Estimates from a network trained on simulations for materials that may not exist:

[ML-r²SCAN] La2IrZn3Ga4 in #115: lowest bulk plasmon energy = 13.4 eV
[ML-r²SCAN] Hf5ZnSnSb2 in #63: lowest bulk plasmon energy = 17.6 eV